Output of a DFT surrogate for real and hypothetical materials:

When Ca4Al2Si2O11 [C2, monoclinic] is calculated with ML-HSE06, the ε_inf is 3.11.